Approximate values from a learned model for known or invented materials

According to ML-HSE06, a Ta dopant on a Po site in PoO$_2$ (polonium dioxide) (#225) (remark: further charges may be stable) has a (+/0) level relative to the valence band maximum of 2.59 eV.
According to ML-HSE06 on a learned potential's paths, vacancy-mediated B self-diffusion in B$_2$Ti$_2$O$_7$ (#227) (ion charge: 3, path: the easiest) has an E$_{mig}$ of 1.81 eV.
According to ML-HSE06, a (100) slab of NaEu$_2$(CN$_2$)Br$_3$ (#227) (from the bulk band edges) has a VBM depth below vacuum of 4.38 eV.
According to ML-r²SCAN+rVV10, Zr$_3$SnGe$_2$Te$_9$ (#2) (remark: without LO-TO splitting) has a highest phonon wavenumber at q = 0 (without LO–TO splitting) of 229 cm^-1.
At the ML-r²SCAN+rVV10 level, amorphous In74Zn15Ga11 oxide (remark: a learned potential made the glass) shows an E of 108 GPa.
At the ML-r²SCAN+rVV10 level, a (110) slab of Ba$_2$P$_2$Te$_6$ (#14) shows a VBM depth below vacuum of 5.06 eV.
According to an ML model of a dielectric-dependent hybrid+SOC, the interface of SrHfO$_3$ with SrSnO$_3$, strained to YScO$_3$ (001) (remark: this method failed a lab check) has a VBO (first layer relative to the second layer) of 0.28 eV.
At the ML-r²SCAN+rVV10 level, amorphous Al60Zr20Si20 oxide (remark: a learned potential made the glass) shows an energy of formation from the elements of -3.24 eV/atom.
According to ML-r²SCAN+rVV10 with HSE06 band edges, Cu(111) in contact with SrSnO$_3$(001) (orthorhombic perovskite structure) has a barrier height Φ$_{Bn}$ of 0.35 eV.
According to ML-PBEsol, Y$_6$Mg$_6$TeO$_{18}$ (#25) has a rigidity modulus of 71 GPa.
At the ML-r2SCAN level, Ta$_2$Nb$_2$In (#12) shows a rigidity modulus of 56 GPa.
At the ML-r²SCAN+rVV10 level, GeS monolayer on an Al(111) electrode shows a work per unit area to rigidly separate the interface of 0.58 J m-2.
At the ML-HSE06 level, S on the Cu site in Cu$_2$GaSbS$_4$ (#31) (remark: further charges may be stable) shows a (+/0) level relative to the valence band maximum of 0.42 eV.
At the ML-r2SCAN level, a (111) slab of SbMnNi$_2$ (#123) shows a surface energy per unit area of 0.87 J m-2.
At the ML-r2SCAN level, Cr at infinite dilution in Hf (hafnium) (#194) shows an impurity solution energy relative to its pure element of 0.82 eV.
According to ML-HSE06, Y$_3$Pt$_4$Ge$_2$ (#12) has a predicted VBM–CBM gap of 0.00 eV.
According to ML-r²SCAN+rVV10 with HSE06 band edges, Sb$_2$Te$_3$ monolayer on a WSi$_2$(110) electrode (remark: this method failed a lab check) has a barrier height Φ$_{Bn}$ of -0.22 eV.
According to an ML model of a dielectric-dependent hybrid+SOC, the interface of PbSn$_{0.75}$Ti$_{0.25}$O$_3$ with YInO$_3$, strained to KTa$_{0.5}$Nb$_{0.5}$O$_3$ (001) (remark: this method failed a lab check) has a CBO (second layer relative to the first layer) of 0.99 eV.
At the ML-r²SCAN+U+rVV10 level, the (01-12) surface of Na2TiF6 (P-3m1) shows a VBM depth below vacuum of 9.47 eV.
At the ML model of a dielectric-dependent hybrid+SOC level, NaSbO3/SrHfO3 on KTaO3(001) (remark: this method failed a lab check) shows a CBO (second layer relative to the first layer) of 3.68 eV.
At the ML-r²SCAN+rVV10 level, HfSe$_2$ monolayer on an Al(100) electrode shows a work per unit area to rigidly separate the interface of 0.38 J m-2.
According to ML-r²SCAN with HSE06 band edges, a Pd$_3$B/AlGaAs$_2$(001) Schottky contact (remark: this method failed a lab check) has a barrier height Φ$_{Bn}$ of 0.99 eV.
At the ML-r2SCAN level, Ba$_2$ZnGa$_3$Sn$_4$ (#115) shows an unscreened plasma frequency of 4.88 eV.
According to ML-r²SCAN+rVV10 with HSE06 band edges, Cu(001) on SrF2(110) (fluorite structure) has a barrier height Φ$_{Bn}$ of 3.85 eV.
According to ML-r²SCAN with HSE06's shift, amorphous Hf$_{0.42}$Ti$_{0.32}$Ge$_{0.26}$O$_x$ (remark: a learned potential made the glass; this method failed a lab check) has a predicted optical band gap E$_g$ from the Tauc plot of 4.38 eV.
At the ML model of a dielectric-dependent hybrid+SOC level, the interface of β-Al$_{0.5}$In$_{0.5}$GaO$_3$ with β-(Al$_{0.25}$Ga$_{0.75}$)$_2$O$_3$, strained to β-Al$_{0.75}$In$_{0.5}$Ga$_{0.75}$O$_3$ (001) (remark: this method failed a lab check) shows a CBO (second layer relative to the first layer) of 0.29 eV.
At the ML-r²SCAN+rVV10 level, an orthorhombic Pd$_3$Te$_2$(010)/rhombohedral LiPb(10$\bar{1}$1) junction (remark: this method failed a lab check) shows an interfacial work of separation of 1.69 J m-2.
According to ML-r²SCAN+rVV10, Pnma CaTiO3(100) on P-3m1 Ge2Sb2Te5(0001) (remark: this method failed a lab check) has an interfacial work of separation of 0.33 J m-2.
According to ML-r²SCAN+U, Zn and V on each other's sites in Zn2V4O9 (C2/c) (charge: 0) has an antisite pair formation energy (nearby sites) of 0.62 eV.
At the ML-r²SCAN+rVV10 level, MnInGaS4 (R3m) shows an unscreened plasma frequency of 0.92 eV.
At the ML-r²SCAN+rVV10 level, La$_4$Si$_2$PSeClO$_{10}$ (#9) shows a conduction-band effective mass of 4.7 m0.
According to an ML model of the study of a defect (r²SCAN, against HSE06's band edges), an O vacancy in Lu$_2$Zn$_2$O$_5$ (#7) (remark: further charges may be stable) has a defect formation energy E$_f$ (E$_F$ at midgap, most favorable chemical potentials) of 0.80 eV.